monoclinic InTaO₄(010)/ZnTa₂O₆(101) (P4₂/mnm) by ML-r²SCAN+rVV10 (remark: this method failed a lab check) → work of separation per unit area 1.30 J/m2